A fitted model's guesses for known or invented materials

Calculations on RbMg₂P₃O₁₀ in Pbcn, orthorhombic with ML-r2SCAN meta-GGA yield an electronic permittivity by r2SCAN of 2.35.